{"formula": "ordered In0.2Al0.8As", "sg": "P42/n, no. 86", "xc": "ML-r²SCAN+rVV10", "predicted band-gap deformation potential dE_g/d ln V [eV]": -0.29}
{"formula": "Cs3AuSn4", "sg": "Pmmn, no. 59", "xc": "ML-r2SCAN meta-GGA", "predicted band-gap deformation potential dE_g/d ln V [eV]": 1.00}
{"formula": "TcGaO3", "sg": "P-1, no. 2", "xc": "ML-r²SCAN+U", "predicted band-gap deformation potential dE_g/d ln V [eV]": 0.59}
{"formula": "InFeGeO6", "sg": "P-31c, no. 163", "xc": "ML-r2SCAN meta-GGA", "predicted band-gap deformation potential dE_g/d ln V [eV]": -3.40}
{"formula": "C2H4Li2P2O6Te", "sg": "P21/c, no. 14", "xc": "ML-r²SCAN+rVV10", "predicted band-gap deformation potential dE_g/d ln V [eV]": 0.71}
{"formula": "Ca2NiCoSi4O12", "sg": "C2, no. 5", "xc": "ML-r²SCAN+U", "predicted band-gap deformation potential dE_g/d ln V [eV]": 0.42}
{"formula": "Pb11Pa4S21", "sg": "P-3c1", "xc": "ML-r²SCAN+U", "predicted band-gap deformation potential dE_g/d ln V [eV]": 1.03}
{"formula": "ordered MgSe0.8Te0.2", "sg": "Immm, no. 71", "xc": "ML-r2SCAN meta-GGA", "predicted band-gap deformation potential dE_g/d ln V [eV]": -1.23}
{"formula": "LaNbO4", "sg": "I41/a, no. 88", "xc": "ML-r2SCAN meta-GGA", "predicted band-gap deformation potential dE_g/d ln V [eV]": -0.35}
{"formula": "SrTi2O5", "sg": "P21, no. 4", "xc": "ML-r2SCAN meta-GGA", "predicted band-gap deformation potential dE_g/d ln V [eV]": 0.21}
{"formula": "TbMn2O5", "sg": "Pbam, no. 55", "xc": "ML-r²SCAN+U", "remark": "4f levels left out", "predicted band-gap deformation potential dE_g/d ln V [eV]": -1.09}
{"formula": "C6H5BrN2O2", "sg": "P-1, no. 2", "xc": "ML-r²SCAN+rVV10", "predicted band-gap deformation potential dE_g/d ln V [eV]": 1.48}